Machine-learning estimates, not calculations

When Cl migration by the interstitial mechanism in Sc2O3 (space group Ia-3) (bixbyite, charge +3) is calculated with ML-predicted DFT-HSE06, the migration barrier is 2.1 eV. We ran surrogate DFT-r2SCAN on interstitial Se diffusion in ordered zinc-blende Si0.5Ge0.5 (net charge 0) and found that its migration barrier is 1.47 eV. When interstitial Pd diffusion in β-Ga2O3 (doubly positive) is calculated with ML-estimated DFT-r2SCAN, the migration barrier is 0.87 eV. When the Mo–vacancy pair moving on the Ga sublattice in GaN (triply negative) is calculated with ML-DFT-HSE06, the migration barrier is 2.71 eV. When the Zr–vacancy pair moving on the Al sublattice in AlAs (doubly negative) is calculated with surrogate DFT-r2SCAN, the migration barrier is 2.06 eV. When interstitial Cr diffusion in Si (net charge 0) is calculated with estimated DFT-r2SCAN, the migration barrier is 0.95 eV. We ran ML-predicted DFT-r2SCAN on the Ni–vacancy pair moving on the C sublattice in 4H-SiC (doubly positive) and found that its migration barrier is 4.95 eV. We ran estimated DFT-r2SCAN on interstitial Pd diffusion in monoclinic HfO2 (doubly positive) and found that its migration barrier is 3.68 eV. We ran ML-estimated DFT-HSE06 on As migration by the interstitial mechanism in ZnO (space group P63mc) (wurtzite, charge +1) and found that its migration barrier is 0.86 eV. We ran surrogate DFT-HSE06 on Mo migration by the vacancy mechanism in BeO (space group P63mc) (wurtzite, on Be's site, paired with a vacancy of Be, charge -2) and found that its migration barrier is 2.43 eV. We ran estimated DFT-r2SCAN on Au migration by the interstitial mechanism in InP (space group F-43m) (zinc-blende, charge -1) and found that its migration barrier is 0.75 eV. When interstitial O diffusion in bulk 2H-MoS2 (doubly negative) is calculated with surrogate DFT-HSE06, the migration barrier is 1.6 eV.